However they are worded, all statements below give machine-learned estimates of the named method's results, not calculations or measurements. Some random noise has been added.

The pairing energy (isolated defects minus complex) for neutral pair from neutral constituents that ML-HSE06 assigns to As on Sn's site next to S on O's site in rutile SnO2 (P42/mnm) is about -0.1 eV.
For the binding energy (positive if they attract) (between neutral defects) for C on Ga's site next to Sr on Ga's site in wurtzite GaN (P63mc), the ML-HSE06 value is 3.5 eV.
Evaluating the binding energy E<sub>b</sub> (neutral pair from neutral constituents, energy released on pairing) for Y replacing Si neighboring the Sc interstitial in alpha-quartz silica (P3<sub>2</sub>21) with ML-HSE06 gives 7.8 eV.
Going by ML-HSE06, the E_bind (positive if bound) for neutral defects for the cobalt–boron complex (Co(Zr)–B(i)) in monoclinic ZrO2 should be 5.91 eV.
